Provenance: each value below was estimated by a machine-learned model emulating the named method, and none was calculated or measured. Some random noise has been added.

Density functional theory with surrogate HSE06 puts the binding energy (positive if they attract) (between neutral defects) for a vacancy of Hf next to Ag on Si's site in HfSiO4 (I41/amd) at 2.1 eV.
Surrogate r2SCAN puts the segregation energy (best interface site versus semiconductor bulk, negative values favour pile-up) for a single Se atom replacing Si at the interface that Si (111) forms with Rh$_{2}$Si (remark: an idealized interface) at about -2.21 eV.
Note on Sb (0001) bonded to Ti-terminated Ti$_{2}$SnC (0001) (211 MAX type) with C at a coverage of 1.00 ML in between (remark: this method has passed no lab check, and failed one on pairs that react): separation energy per unit area (after relaxation, impurity kept on the side that minimizes the energy) with surrogate r2SCAN+rVV10 is 1.00 J m-2.
As for interstitial Nb next to interstitial O in rutile SnO2 (P42/mnm), the E_b (neutral defects, positive if bound) with surrogate HSE06 comes out at 4.16 eV.
Checked the surrogate r2SCAN+rVV10 work of separation for a layer of Pt (001) on a substrate of RuO$_{2}$ (110) (rutile type) with a sheet density of 3.1e14 H atoms per cm² sandwiched between them (remark: this method has passed no lab check, and failed one on pairs that react) and got 1.7 J m-2.
The table lists the surrogate r2SCAN bulk-to-interface segregation energy for the W_i defect located at the Si (001)/Ti$_{2}$Pd$_{3}$ boundary (remark: an idealized interface) as about -2.3 eV.
